Surrogate-model predictions

pyrochlore Bi2Ru2O7(100) on an orthorhombic HfSi(210) substrate was studied in ML-predicted r2SCAN+rVV10, where its work of separation equals 2.34 J/m².
monoclinic BiS2(110) on a cubic CdTe(110) substrate was studied in ML-predicted r2SCAN+rVV10, where its work of separation equals 0.49 J/m².
fcc Cu(110) on a hcp Os(0001) substrate was studied in ML-predicted r2SCAN+rVV10, where its work of separation equals 3.84 J/m².
Pd(001) on HfC(001) (rock salt structure) was studied in ML-predicted r2SCAN+rVV10 (remark: this method has passed no lab check, and failed one on pairs that react), where its work of separation equals 3.15 J/m².